Estimates from a network trained on simulations for possibly hypothetical materials.

B6MnSn2 (No. 55), neutral vacant B site, B-rich; ML-r²SCAN; change of net moment 0.1 μB
antimony trisulfide (No. 166); ML-r²SCAN+rVV10; predicted gap slope with log volume 4.6 eV
LuMnOP (No. 26); ML-r²SCAN shifted to the HSE06 gap; refractive index at 589 nm (along c) 3.4
Al2CaF2O8P2 (No. 19); ML-r²SCAN shifted to the HSE06 gap; refractive index at 589 nm (along c) 1.6
Li2GeH2F8 (C2/m); ML-r²SCAN shifted to the HSE06 gap; birefringence at long wavelengths 0.024
Ba2MgSe3 (No. 164); ML-r²SCAN; r2SCAN gap without the coupling 2.1 eV
CsRu(CN)3 (P-1); ML-r²SCAN+rVV10 and r²SCAN; mean longitudinal polar phonon 23 meV
Ca3ScSn12 (P4/mmm); ML-r²SCAN; absorption of a small sphere in water (700 to 1350 nm) 1.7 μm²/μm³
Br2FeK2O6V2 (No. 156); ML-r²SCAN+U; vibrational free energy (100 K) 50 meV/atom
AlO2SY (No. 99); ML-r²SCAN; electron density of states mass 0.6 m_e
LaNdScSbC (P4/mmm); ML-r²SCAN; interband ε2 (1.25 eV) 14
H-terminated diamond(110) with a Pd3B overlayer; ML-r²SCAN with HSE06 band edges (remark: this method failed a lab check); hole barrier 0.5 eV
OP2Zr6 (No. 12); ML-GGA-PBEsol; states at Fermi level 0.6 per eV per atom
I4/mmm In(101)/P21/c Co2Al9(001) junction; ML-r²SCAN+rVV10; contact potential -0.3 eV
ordered LiBa0.5Ca0.5PO4 (No. 147); ML-r²SCAN with spin–orbit coupling; valence spin splitting 0.0 meV
P4/nmm PbClF(001) with a P-3m1 SiTe2(10-10) overlayer; ML-r²SCAN+rVV10 with HSE06 band edges (remark: this method failed a lab check); hole barrier 3.1 eV